Estimated by a model fitted to DFT

Crystal, Space group, Case, Method, Migration barrier [eV]
orthorhombic Si2N2O, Cmc21, "Re diffusing interstitially, +2 charge state", ML-r2SCAN, 0.93
CaF2, Fm-3m, "N migration by the interstitial mechanism, fluorite-type, charge +3", ML-HSE06, 1.08
LaAlO3, R-3c, "vanadium migration by the interstitial mechanism, rhombohedral, charge 0", ML-r2SCAN, 1.65
zinc-blende GaP, F-43m, "Si diffusing interstitially, -2 charge state", estimated r2SCAN, 0.97
anatase TiO2, I41/amd, "diffusion of the F_O-V_O complex, +3 charge state", ML-HSE06, 1.39
diamond-cubic C, Fd-3m, "As diffusing interstitially, +3 charge state", ML-estimated HSE06, 4.04
fcc Au, Fm-3m, diffusion of the C_Au-V_Au complex, ML-r2SCAN, 0.44
3C-SiC, F-43m, "diffusion of the Nb_C-V_C complex, +2 charge state", ML-predicted r2SCAN, 6.26
hexagonal BN, P63/mmc, "Bi diffusing interstitially, +1 charge state", ML-predicted r2SCAN, 0.26
α-quartz SiO2, P3221, "Cu diffusing interstitially, neutral", ML-r2SCAN, 0.14
rhombohedral YOF, R-3m, "Na diffusing interstitially, +1 charge state", surrogate r2SCAN, 1.75
bixbyite Y2O3, Ia-3, "As diffusing interstitially, +1 charge state", ML-predicted HSE06, 1.07
In2O3, Ia-3, "Ta migration by the interstitial mechanism, bixbyite, charge +2", ML-estimated r2SCAN, 1.72
tetragonal TiSrO3, I4/mcm, "F diffusing interstitially, -1 charge state", surrogate HSE06, 0.9
zinc-blende InP, F-43m, "Zr diffusing interstitially, +2 charge state", ML-predicted r2SCAN, 1.49
zinc-blende BAs, F-43m, "Ni diffusing interstitially, +2 charge state", ML-predicted r2SCAN, 1.71